Machine-learning estimates, not calculations

{"formula": "YMg (110) on top of ZrIr3 (111)", "xc": "estimated r2SCAN+rVV10", "interface separation energy [J/m^2]": 3.5}
{"formula": "Re (10-10) on top of Ti3AlN (110)", "xc": "estimated r2SCAN+rVV10", "interface separation energy [J/m^2]": 4.6}
{"formula": "HoTl (110) on top of PtSi (101)", "xc": "estimated r2SCAN+rVV10", "interface separation energy [J/m^2]": 2.8}
{"formula": "TaNi2 (112) on top of ThIr5 (0001)", "xc": "estimated r2SCAN+rVV10", "interface separation energy [J/m^2]": 6.2}
{"formula": "Pd7Se2 (001) on top of Nb3Sn (100)", "xc": "estimated r2SCAN+rVV10", "interface separation energy [J/m^2]": 4.4}
{"formula": "LaOF (001) on top of SrAgP (10-14)", "xc": "estimated r2SCAN+rVV10", "interface separation energy [J/m^2]": 1.3}
{"formula": "R-3m PdCoO2(0001) on P63/mmc Sc2O2S(0001)", "xc": "estimated r2SCAN+rVV10", "remark": "this method failed a lab check: work of separation", "interface separation energy [J/m^2]": 2}
{"formula": "V8N (110) on top of BaPdS2 (110)", "xc": "estimated r2SCAN+rVV10", "remark": "this method failed a lab check: work of separation", "interface separation energy [J/m^2]": 2.8}